Estimates for ideal, clean interfaces

estimated r2SCAN+rVV10 predicts that Pmmn Cu3Ge(100) on P4/mmm TaRu(110) has a work of separation of 3.59 J/m^2.

estimated r2SCAN+rVV10 gives Ru2Si(100)/Co2FeAl(110) a work of separation of 3.96 J/m^2.